Zr$_{4}$Co$_{2}$Ga$_{5}$ (No. 10), (10-1) face | ML-RPBE | DFT (RPBE) adsorption energy for N*: -0.95 eV
aluminium phosphide (No. 216), (331) face | an ML model of the study of adsorption in HSE06 (starting from r2SCAN's structures) | C adsorption energy (HSE06): 4.00 eV
Na$_{2}$BiSbO$_{6}$ (No. 14), (100) face | ML-DFT-r2SCAN | F adsorption energy (r2SCAN): 0.56 eV
ZrCu2Pt (Fm-3m), (210) surface | an ML model of the study of adsorption in HSE06 (starting from r2SCAN+rVV10's structures) | S adsorption energy (HSE06): -2.75 eV
Hf$_{3}$C (No. 167), (0001) face | ML-RPBE | DFT (RPBE) adsorption energy for H*: -1.15 eV
Mg13CdIn7Au2 (P1), (01-1) surface | ML-RPBE | RPBE E$_{ad}$(CO): -0.33 eV
SnGeO (No. 2), (01-1) face | an ML model of the study of adsorption in HSE06 (starting from r2SCAN's structures) | O adsorption energy (HSE06): 0.66 eV
RhIr$_{3}$ (No. 187), (0001) face | an ML model of the study of adsorption in HSE06 (starting from r2SCAN's structures) | adsorption energy E$_{ads}$ of CO calculated with the HSE06 hybrid functional: -2.07 eV
Li$_{3}$Zn$_{4}$B$_{6}$C$_{2}$ (No. 10), (31-1) face | ML-DFT-r2SCAN | Cl adsorption energy (r2SCAN): -2.12 eV
Fe$_{2}$Rh$_{5}$Si (No. 55), (101) face | ML-RPBE | RPBE E$_{ad}$(OH): -0.19 eV
Pt5Ga2Sn (I4/mmm), (114) surface | ML-RPBE | DFT (RPBE) adsorption energy for N*: 1.12 eV
Y2Nb5O9 (P4/mmm), (001) surface | an ML model of the study of adsorption in HSE06 (starting from r2SCAN's structures) | S adsorption energy (HSE06): -2.03 eV
SrGeN2 (Pna21), (100) surface | an ML model of the study of adsorption in HSE06 (starting from r2SCAN's structures) | F adsorption energy (HSE06): -0.91 eV
NaSbO2 (R-3m), (01-15) surface | ML-RPBE | DFT (RPBE) adsorption energy for S*: 0.41 eV
ZnPd$_{2}$Si (No. 225), (210) face | an ML model of the study of adsorption in HSE06+D4 (starting from r2SCAN's structures) | energy of adsorption of hydrogen from D4-corrected HSE06: -0.37 eV
NdAl5Co (Cmcm), (001) surface | an ML model of the study of adsorption in HSE06+D4 (starting from r2SCAN's structures) | energy of adsorption of oxygen from D4-corrected HSE06: -2.18 eV
Ba$_{2}$GeO$_{3}$ (No. 11), (101) face | an ML model of the study of adsorption in HSE06 (starting from r2SCAN's structures) | H adsorption energy (HSE06): 0.27 eV
Lu$_{3}$B$_{5}$O$_{12}$ (No. 230), (110) face | an ML model of the study of adsorption in HSE06+D4 (starting from r2SCAN's structures) | energy of adsorption of OH from the D4-corrected HSE06 hybrid functional: 0.42 eV
Sr2YAg5Se6 (C2/m), (100) surface | ML-RPBE | DFT (RPBE) adsorption energy for H*: 1.08 eV
Fe$_{4}$Au$_{2}$InSi$_{2}$ (No. 14), (100) face | ML-DFT-r2SCAN | O adsorption energy (r2SCAN): 0.65 eV
Ti$_{4}$ZnCu$_{6}$PbW$_{2}$ (No. 123), (100) face | ML-RPBE | DFT (RPBE) adsorption energy for H*: -0.72 eV
Sr$_{3}$Mg$_{7}$Pt$_{2}$Au$_{15}$ (No. 75), (212) face | ML-BEEF-vdW, on RPBE's structures | ΔE_CO* (BEEF-vdW): -1.18 eV
ErTa$_{3}$Al$_{6}$Re$_{3}$Ir$_{3}$ (No. 216), (110) face | an ML model of the study of adsorption in HSE06 (starting from r2SCAN's structures) | H adsorption energy (HSE06): -1.13 eV
cubic aluminium antimonide, (110) face | an ML model of the study of adsorption in HSE06 (starting from r2SCAN's structures) | O adsorption energy (HSE06): -0.01 eV